Estimates from a network trained on simulations for materials that may not exist

Formula & Space group & Case & Method & Remark & Result \\
\hline
GaP/Al0.375Ga0.625As0.6875Sb0.3125 on GaAs(110) & - & - & ML-HSE06 with spin–orbit coupling & this method failed a lab check & E_v(first layer) - E_v(second layer) -0.7 eV \\
RaPb2SO7 & P2_1/m & - & ML-r²SCAN & - & electron band mass 0.8 m₀ \\
CaF2(111) (Fm-3m) grown on PdGa(100) (P2_13) & - & - & ML-r2SCAN+rVV10 & this method failed a lab check & interface separation energy 0.5 J/m² \\
ordered Hf1.5Zr0.5SnC & P3m1 & - & ML-r²SCAN & - & estimated electronic band gap 0.0 eV \\
Zr6TaIn5 & Cmmm & - & ML-r²SCAN & - & plasma frequency ω_p 2.5 eV \\
MgGa3SnP5 & C222_1 & - & ML-HSEsol & without LO-TO splitting & top zone-centre optical mode 410 1/cm \\
C8H12MnTa2O4S & Pmc2_1 & - & ML-r2SCAN+rVV10 & - & electron band mass 7 m₀ \\
Tb7ErGa4C4 & P-6m2 & - & ML-r2SCAN+rVV10 & 4f levels left out & estimated electronic band gap 0.0 eV \\
CaNi2Cu2Au2ZnSn2 & I4/mmm & - & ML-r²SCAN & - & ΔH_f -0.2 eV per atom \\
InAs0.1875P0.8125/In0.5625Al0.4375As on InAs(001) & - & - & ML-HSE06 with spin–orbit coupling & this method failed a lab check & E_c(second layer) - E_c(first layer) 0.2 eV \\
Pt3AgZn2 & P4/mmm & - & ML-r²SCAN & - & modulus of elasticity in shear 60 GPa \\
MnTe & R-3m & (0001) facet & ML-r2SCAN+rVV10 & - & surface energy γ 0.1 J/m² \\
Ca2NiO3Br & P4/nmm & - & ML-HSE & - & estimated electronic band gap 0.0 eV \\
amorphous Si-Al-O-N (cation ratio Si:Al = 67:33, N/(N+O) = 0.48) & - & - & ML-r2SCAN with HSE06's shift & a learned potential made the glass; this method failed a lab check & estimated E_g (Tauc) 5.2 eV \\
CdCa4Se4S & R3m & neutral S-site vacancy (V_S), sulfur chemical potential at its upper limit & ML-r2SCAN+rVV10 & - & formation enthalpy 4.3 eV \\
Rb2CdP2O7 & P2_1/c & Cd_Rb + Rb_Cd antisite pair, charge: 0 & ML-r²SCAN & - & antisite pair formation energy (nearby sites) 1.9 eV \\